Estimates for ideal, clean interfaces

Pnma SrZnO₂(001)/I4/mmm Bi₂O₂Se(101) interface; ML-r2SCAN+rVV10; work of interfacial separation: 0.68 J/m²
Im-3m W(111) on Fm-3m Co2FeAl(110); ML-r2SCAN+rVV10; work of interfacial separation: 4.42 J/m²
P4/mmm TiAl(101)/R-3m B(10-11) interface; ML-r2SCAN+rVV10 (remark: this method failed a lab check: work of separation); work of interfacial separation: 4.05 J/m²
Fm-3m ZrN(100) on Fm-3m Ir(100); ML-r2SCAN+rVV10; work of interfacial separation: 3.89 J/m²
Fm-3m NdSe(100) on P63/mmc PdTe(10-10); ML-r2SCAN+rVV10; work of interfacial separation: 1.23 J/m²
R-3c IrF₃(10-11)/R-3c Ga₂O₃(10-11) interface; ML-r2SCAN+rVV10; work of interfacial separation: 1.43 J/m²
I4/mcm CoSn₂(110)/P6₃/mmc Ti₂GaN(10-11) interface; ML-r2SCAN+rVV10; work of interfacial separation: 2.18 J/m²
P6₃/mmc Lu(10-11)/F-43m NbRuSb(100) interface; ML-r2SCAN+rVV10 (remark: this method failed a lab check: work of separation); work of interfacial separation: 3.11 J/m²
I4/mmm Ba₂HfS₄(001)/I-4 Cu₂ZnSnS₄(001) interface; ML-r2SCAN+rVV10; work of interfacial separation: 0.73 J/m²
R-3 CaPtF6(01-12) on P3121 GaPO4(10-10); ML-r2SCAN+rVV10; work of interfacial separation: 0.7 J/m²
Fm-3m GdSb(100)/P3₁21 IrGe₄(10-11) interface; ML-r2SCAN+rVV10; work of interfacial separation: 1.55 J/m²
Pm-3m YPd₃(111)/P4/mmm PdHg(110) interface; ML-r2SCAN+rVV10; work of interfacial separation: 2.56 J/m²
Fm-3m SrO(100) on Pnma LaAsTe(101); ML-r2SCAN+rVV10; work of interfacial separation: 0.73 J/m²
P6₃/mmc Be(0001)/Pnma CuSbS₂(001) interface; ML-r2SCAN+rVV10 (remark: this method failed a lab check: work of separation); work of interfacial separation: 0.88 J/m²
Fm-3m Pd(100)/Pm-3m HoHg(100) interface; ML-r2SCAN+rVV10; work of interfacial separation: 4.49 J/m²
P6/mmm ScB2(10-11) on P4/nmm BaHBr(001); ML-r2SCAN+rVV10 (remark: this method failed a lab check: work of separation); work of interfacial separation: 0.77 J/m²